Task: estimate the ML-r2SCAN+rVV10 with HSE06 band edges result for TiNiSn(100) [F-43m] with a BN(110) [F-43m] overlayer.
Answer: valence offset (film less substrate) -2.56 eV

Task: estimate the ML-r2SCAN+rVV10 with HSE06 band edges result for Pnma MoO3(100) on P63mc BeO(10-10).
Answer: valence offset (film less substrate) -1.16 eV

Q: What does ML-r2SCAN+rVV10 with HSE06 band edges give for MgAl<sub>2</sub>O<sub>4</sub>(110) [Fd-3m] with a LuN(100) [Fm-3m] overlayer?
A: The valence offset (film less substrate) is 3.39 eV.

Q: What does ML-r2SCAN+rVV10 with HSE06 band edges give for Pmc21 ScAlN2(110) [wurtzite (10-10)] on Pm-3m SrTiO3(100)?
A: The valence offset (film less substrate) is 1.27 eV.

Q: What does ML-r2SCAN+rVV10 with HSE06 band edges give for WSe<sub>2</sub>(0001) [P6<sub>3</sub>/mmc] with a SnO<sub>2</sub>(100) [P4<sub>2</sub>/mnm] overlayer?
A: The valence offset (film less substrate) is -3.25 eV.

Task: estimate the ML-r2SCAN+rVV10 with HSE06 band edges result for AlF<sub>3</sub>(10-14) [R-3c] with a RbSmSe<sub>2</sub>(10-14) [R-3m] overlayer (remark: 4f levels left out).
Answer: valence offset (film less substrate) 6.39 eV

Q: What does ML-r2SCAN+rVV10 with HSE06 band edges give for WSe<sub>2</sub>(0001) [P6<sub>3</sub>/mmc] with a GaBO<sub>3</sub>(10-11) [R-3c] overlayer?
A: The valence offset (film less substrate) is -3.88 eV.

Task: estimate the ML-r2SCAN+rVV10 with HSE06 band edges result for LiB<sub>3</sub>O<sub>5</sub>(100) [Pna2<sub>1</sub>] with a CuCl(110) [F-43m] overlayer, lattice match 2.
Answer: valence offset (film less substrate) 4.24 eV

Task: estimate the ML-r2SCAN+rVV10 with HSE06 band edges result for HfZrO<sub>4</sub>(110) [P-1] [baddeleyite (110)] with an In<sub>6</sub>S<sub>7</sub>(100) [P2<sub>1</sub>/m] overlayer.
Answer: valence offset (film less substrate) 2.85 eV

Task: estimate the ML-r2SCAN+rVV10 with HSE06 band edges result for AgInO<sub>2</sub>(01-12) [R-3m] with a RbSmS<sub>2</sub>(10-11) [R-3m] overlayer (remark: 4f levels left out).
Answer: valence offset (film less substrate) 0.26 eV

Q: What does ML-r2SCAN+rVV10 with HSE06 band edges give for P2/c ZnWO4(111) on P21/c NbOSb(111), fit 3?
A: The valence offset (film less substrate) is -3.50 eV.

Task: estimate the ML-r2SCAN+rVV10 with HSE06 band edges result for La<sub>2</sub>TiO<sub>5</sub>(001) [Pnma] with a MgO(100) [Fm-3m] overlayer, lattice match 2.
Answer: valence offset (film less substrate) 0.19 eV

Q: What does ML-r2SCAN+rVV10 with HSE06 band edges give for La<sub>2</sub>SiO<sub>5</sub>(100) [P2<sub>1</sub>/c] with a K<sub>2</sub>MgH<sub>4</sub>(001) [I4/mmm] overlayer?
A: The valence offset (film less substrate) is 1.46 eV.

Task: estimate the ML-r2SCAN+rVV10 with HSE06 band edges result for SnO<sub>2</sub>(100) [P4<sub>2</sub>/mnm] with a BPO<sub>4</sub>(100) [I-4] overlayer, lattice match 2.
Answer: valence offset (film less substrate) -1.10 eV

Task: estimate the ML-r2SCAN+rVV10 with HSE06 band edges result for AlAs(110) [F-43m] with a PrSF(001) [P4/nmm] overlayer (remark: 4f levels left out).
Answer: valence offset (film less substrate) -1.81 eV

Task: estimate the ML-r2SCAN+rVV10 with HSE06 band edges result for Fm-3m NaCl(100) on Pnma Ca2Si(011).
Answer: valence offset (film less substrate) -5.59 eV

Task: estimate the ML-r2SCAN+rVV10 with HSE06 band edges result for InAs(110) [F-43m] with a CdZnTe<sub>2</sub>(100) [P-4m2] [zincblende (110)] overlayer.
Answer: valence offset (film less substrate) -0.18 eV

Task: estimate the ML-r2SCAN+rVV10 with HSE06 band edges result for a BaSnF6 (01-12)/CuInSe2 (110) heterostructure.
Answer: valence offset (film less substrate) -5.79 eV

Q: What does ML-r2SCAN+rVV10 with HSE06 band edges give for BiAlO<sub>3</sub>(11-20) [R3c] with a Na<sub>2</sub>Te(111) [Fm-3m] overlayer?
A: The valence offset (film less substrate) is 1.85 eV.

Task: estimate the ML-r2SCAN+rVV10 with HSE06 band edges result for ZrS<sub>3</sub>(001) [P2<sub>1</sub>/m] with an AlAs(110) [F-43m] overlayer.
Answer: valence offset (film less substrate) 1.02 eV

Task: estimate the ML-r2SCAN+rVV10 with HSE06 band edges result for AlAs(110) [F-43m] with a SrGd<sub>2</sub>O<sub>4</sub>(001) [Pnma] overlayer (remark: 4f levels left out).
Answer: valence offset (film less substrate) -2.28 eV

Task: estimate the ML-r2SCAN+rVV10 with HSE06 band edges result for Li<sub>2</sub>Te(110) [Fm-3m] with a MgO(100) [Fm-3m] overlayer, lattice match 2.
Answer: valence offset (film less substrate) -1.93 eV

Task: estimate the ML-r2SCAN+rVV10 with HSE06 band edges result for Ba<sub>2</sub>SnO<sub>4</sub>(001) [I4/mmm] with a BaZrN<sub>2</sub>(001) [P4/nmm] overlayer.
Answer: valence offset (film less substrate) 2.17 eV

Task: estimate the ML-r2SCAN+rVV10 with HSE06 band edges result for P(010) [Cmce] with a K<sub>2</sub>Pt(110) [Fm-3m] overlayer.
Answer: valence offset (film less substrate) -0.78 eV